Estimates for ideal, clean interfaces

estimated r²SCAN+rVV10 gives P63/mmc Co(0001) on Pnma Sn2S3(001) (remark: this method failed a lab check: work of separation) a separation work of 1.46 J/m^2.
estimated r²SCAN+rVV10 predicts that Fdd2 Ba3P4(110) on Pa-3 PtAs2(100) has a separation work of 1.27 J/m^2.
estimated r²SCAN+rVV10 gives cubic Ca(110) grown on tetragonal BiOI(001) (remark: this method failed a lab check: work of separation) a separation work of 0.75 J/m^2.
estimated r²SCAN+rVV10 gives L21 Co2MnAl(100) grown on tetragonal ZrO2(001) (remark: this method failed a lab check: work of separation) a separation work of 1.97 J/m^2.
estimated r²SCAN+rVV10 gives tetragonal Nb3Si(100) grown on 4H SiC(11-20) (remark: this method failed a lab check: work of separation) a separation work of 3.32 J/m^2.
estimated r²SCAN+rVV10 gives bcc Na(110) grown on Heusler Co2FeGa(100) a separation work of 1.6 J/m^2.
estimated r²SCAN+rVV10 predicts that a La(111) coating on TiSi2(001) (C54 type) (remark: this method has passed no lab check, and failed one on pairs that react) has an ideal work of separation (W_sep) of 2.55 J/m^2.
estimated r²SCAN+rVV10 predicts that rhombohedral As(0001) grown on L10 NbIr(110) has a separation work of 2.74 J/m^2.
estimated r²SCAN+rVV10 gives cubic YPd3(111) grown on cubic BaNbO3(111) a separation work of 3.52 J/m^2.
estimated r²SCAN+rVV10 gives bcc W(110) grown on tetragonal Nb5Si3(100) a separation work of 4.68 J/m^2.
estimated r²SCAN+rVV10 predicts that cubic PtSn2(111) grown on bcc Na(110) has a separation work of 1.25 J/m^2.
estimated r²SCAN+rVV10 gives hexagonal WC(10-10) grown on orthorhombic Si2N2O(110) (remark: this method failed a lab check: work of separation) a separation work of 1.81 J/m^2.
estimated r²SCAN+rVV10 gives I41md NbAs(001) on Fd-3m Ge(111) (remark: this method failed a lab check: work of separation) a separation work of 3.2 J/m^2.
estimated r²SCAN+rVV10 predicts that fcc Pt(110) grown on hexagonal Ti2InN(0001) has a separation work of 6.27 J/m^2.
estimated r²SCAN+rVV10 predicts that bcc Li(110) grown on α-Pt2Si(101) has a separation work of 2.69 J/m^2.
estimated r²SCAN+rVV10 gives I4/mmm Gd2BiO2(001) on P6/mmm CoSn(0001) a separation work of 3.01 J/m^2.